README: all listed values are machine-learned estimates of what the stated method would give and should not be cited as calculations or measurements. Some random noise has been added.

The entry for S at an interstitial site at the ErSi/Ge(110) interface (remark: an idealized interface) records the ML-r2SCAN interface segregation energy as -2.4 eV.
At the ML-HSE06 level, the neutral-pair binding energy for Ba at a site normally held by Ti with Zr substituting for Ti as its nearest neighbour in TiO2 (P42/mnm) is 0.0 eV.
The ML-r2SCAN prediction for the work of adhesion (energy per area to part the interface into relaxed surfaces, leaving the impurity where the energy is lower) of the Ni(001)/corundum-type Al2O3(11-20) boundary decorated with Al at 3/4 monolayer coverage (remark: not checked against measurements) is 1.59 J/m2.
For the Fe interstitial placed at the VRh3-on-Si(111) interface (remark: an idealized interface), the ML-r2SCAN segregation energy (best interface site versus semiconductor bulk, negative values favour pile-up) is -2.2 eV.
For Nb(110) bonded to MoO2(010) (tugarinovite structure) with C at 8.7 atoms per nm² in between (remark: not checked against measurements), ML-r2SCAN gives the relaxed separation work as 0.88 J/m2.
The ML-HSE06 defect-defect binding energy for GeO2 (P42/mnm) with the Zr_i defect sitting right next to the H-on-O substitution (remark: all defects neutral) is 1.3 eV.
The ML-HSE06 value of the neutral-state binding energy for a pair of adjacent defects in Si2N2O (Cmc21) comprising Cr occupying one Si site and an interstitial F atom is 1.9 eV.
